formula  space group  method  spin splitting ΔE_VB [meV]
C6H8Cl2N2Pd  P2/c, no. 13  ML-r²SCAN + SOC  0.00
PbC8H16S4Br  I4, no. 79  ML-r²SCAN + SOC  6.50
Rb6Te4SO  C2/c, no. 15  ML-r²SCAN + SOC  0.00
C13H13IN2O2  P21, no. 4  ML-r²SCAN + SOC  3.98
Sn2H6NaNO4S2  P21/c, no. 14  ML-r²SCAN + SOC  0.00
Rb2InGaF6  Fm-3m, no. 225  ML-r²SCAN + SOC  0.00
As9VO25  I-4, no. 82  ML-r²SCAN + SOC  0.02
Ta3Tl9In5SbS21  C2/c, no. 15  ML-r²SCAN + SOC  0.00
ordered Li0.6Cs0.4I  C2/m, no. 12  ML-r²SCAN + SOC  0.00
Ca6Ge2NF  Fm-3m, no. 225  ML-r²SCAN + SOC  0.00
Ca7Al16CdTe4S28  C2, no. 5  ML-r²SCAN + SOC  0.71
LaSbO4  I41/a, no. 88  ML-r²SCAN + SOC  0.00